Formula; Space group; Functional; Conduction-band effective mass [m_0]
monoclinic LiVO2F2; P2_1/c; ML-r²SCAN; 5
monoclinic RbBa3FeMo4O15; Cm; ML-r²SCAN+U; 2.0
monoclinic RbUBS4; P2_1/m; ML-r²SCAN; 6
orthorhombic Li8P2Te; Immm; ML-r²SCAN; 0.4